Machine-learning estimates, not calculations

With ML-HSE06, we obtain for a Ni_i interstitial beside C in place of one O atom in rutile SnO2 a binding energy of the 0 complex of 1.74 eV.